Estimates, from a fitted model

# ML-estimated thermal conductivity [W/(m K)]; ML-estimated bulk modulus [GPa]; ML-estimated Debye temperature Θ_D [kelvins]
LaZn0.6Ge0.51Sb1.49 1.20, 58, 241
CoP1.5Sb1.5 14.2, 120, 410
Tb0.02Y0.98PdV 3.93, 100, 232
Ca0.9438Sr0.0602Mg0.982Fe0.011Mn0.003C2O6 5.1, 100, 568
LiBeBi 8.4, 48, 295
SrGdOCl 1.90, 65, 269
CoTe2O5 1.97, 41, 266
CaGa4Te7 0.84, 30, 181
SnC 161, 140, 465
As0.8P0.2 4.69, 36, 242
Sr1.1Ce0.001F1.9 9.8, 67, 361
monoclinic RbY(WO4)2 2.90, 110, 316
Na3TlV4O12 1.52, 42, 330
Ru0.83Pb0.17O2 5.00, 190, 457
SrHfSc3SbO10 1.83, 170, 531
SiZrMo 21.0, 180, 454
YbNiP 12.4, 130, 301
YbMg2As2 3.57, 55, 309
Na0.02K0.98MnP 5.6, 33, 295
Cu3NbS3.3Se0.7 2.88, 45, 285
Zn0.09Cd0.91Se 3.86, 54, 189
Cd2Si 7.4, 63, 273
Mn0.776Ca0.194Fe0.02Mg0.005CO3 3.15, 110, 502
BeAs2Sn 11.1, 70, 347